Estimated by a model fitted to DFT

germanium, vacancy-mediated tellurium diffusion on the germanium sublattice, charge state +1 by ML-DFT-r2SCAN → migration barrier 1.26 eV